Surrogate-model predictions

LaGa2(10-12) [P6/mmm]/ruthenium aluminide (110) [Pm-3m] | surrogate r²SCAN+rVV10 | ideal work of separation: 3 J m⁻²
zinc(10-10) [P63/mmc]/lead metaantimonate (10-11) [P-31m] | surrogate r²SCAN+rVV10 (remark: this method failed a lab check: work of separation) | ideal work of separation: 1.08 J m⁻²